None of the values below was calculated or measured; each is a machine-learned estimate of what the named method would yield. Some random noise has been added.

The table lists the ML-estimated DFT-HSE06 pair binding energy (energy released on pairing) for neutral pair from neutral constituents for the P_S–Fe_i pair in 2H-molybdenum disulfide (P63/mmc, No. 194) as about 1.81 eV.
Note on a dopant-vacancy complex of composition AlSe3V in diamond-cubic Ge: total complex binding energy (summed formation energies of the neutral constituents minus that of the neutral cluster) with ML-estimated DFT-HSE06 is 6.6 eV.
The predicted binding energy (positive if they attract) (between neutral defects) for the Nb_i–Zr_Ga pair in CuAu-I ordered GaInAs2 (an ordered alloy), using ML-estimated DFT-HSE06, is 1.1 eV.
Next is the Zr_La-Pt_i associate in A-La2O3, where ML-estimated DFT-HSE06 puts the binding energy (positive if they attract) (between neutral defects) at about 1.74 eV.
For an overlayer of Rh(111) on delafossite-type PtCoO$_2$(01$\bar{1}$2) with 0.17 ML of F at the buried interface (remark: this method has passed no lab check, and failed one on pairs that react), ML-estimated r2SCAN+rVV10 gives the impurity-modified work of separation as 2.22 J m-2.
For a system consisting of an interface holding 9.9e14 Mn atoms per square centimetre between Sn(100) and FeB-type TiSi(001) (remark: not checked against measurements), the ML-estimated DFT-r2SCAN separation energy per unit area (after relaxation, impurity kept on the side that minimizes the energy) is about 3.0 J m-2.
Modelling N on the Si sublattice at the interface of Si(001) with an overlayer of Nb (bcc) (remark: an idealized interface) with ML-estimated DFT-r2SCAN, one finds that the solute segregation energy (energy with the dopant at its preferred interface site less that with it in the semiconductor) is about -2.4 eV.
Estimated bulk-to-interface transfer energy (dopant energy at the best interface site minus that in the semiconductor) for an interface between Mg and SiGe(001) containing interstitial Au (remark: an idealized interface) (ML-estimated DFT-r2SCAN): -4.2 eV.
Turning to a dopant-vacancy complex of composition Bi2NV in diamond-cubic Ge (Fd-3m), the ML-estimated DFT-HSE06 full dissociation energy (cost of separating the cluster into a vacancy and individual dopants, all neutral) amounts to 5.1 eV.
The short answer is that the ML-estimated r2SCAN+rVV10 work of separation (relaxed, with the impurity staying on whichever surface gives the lower energy) for the Ni(111)/rutile-type SnO$_2$(110) boundary decorated with a sheet density of 5.8e14 Al atoms per cm² (remark: this method failed a lab check: a work of adhesion's change between two substrates) is about 2.5 J m-2.
Next is the Hf-S pair (Hf_i–S_O) in monoclinic hafnium(IV) oxide, where ML-estimated DFT-HSE06 puts the complex binding energy (positive means attraction) for neutral pair from neutral constituents at 0.47 eV.
The ML-estimated DFT-HSE06 binding energy E_b for neutral defects (isolated defects minus complex) for interstitial H next to interstitial H in zinc-blende GaAs (F-43m) is 2.36 eV.
For the Se<sub>Si</sub>–Cl<sub>i</sub> pair in diamond cubic Si (Fd-3m, #227), the E<sub>b</sub> (positive if bound) for neutral pair from neutral constituents at the ML-estimated DFT-HSE06 level of theory is 1.6 eV.
Entry for the LaGa$_2$ (relaxed from COD 8101139)/Si(001) heterointerface hosting interstitial Pt (remark: an idealized interface): ML-estimated DFT-r2SCAN dopant segregation energy (best interface site relative to the semiconductor interior, negative if the interface is preferred) = -2.75 eV.
Result for rhombohedral perovskite-type LaAlO$_3$(10$\bar{1}$4) covered first with Cl at a dose of 7.4e14 cm^-2 and then with Mo(110) (remark: this method failed a lab check: a work of adhesion's change between two substrates), ML-estimated r2SCAN+rVV10 level, work of separation after relaxation: about 0.33 J m-2.
Density functional theory with ML-estimated DFT-HSE06 puts the binding energy (positive if they attract) (between neutral defects) for a copper-on-aluminum substitution complexed with interstitial titanium in rhombohedral perovskite lanthanum aluminate at 8.7 eV.
